Within ML-r2SCAN with spin–orbit coupling, PbSc₂O₄ [I4̄2d] is found to have a r2SCAN gap with the coupling of 2.8 eV.

Within ML-r2SCAN with spin–orbit coupling, CHKN4O [P21/c] is found to have a r2SCAN gap with the coupling of 4.1 eV.

Within ML-r2SCAN with spin–orbit coupling, YTa₄Zn₈AsO₂₁ [P2₁/m] is found to have a r2SCAN gap with the coupling of 2.8 eV.

Within ML-r2SCAN with spin–orbit coupling, B₁₀H₁₀N₂S₆Sn [C2/c] is found to have a r2SCAN gap with the coupling of 2.8 eV.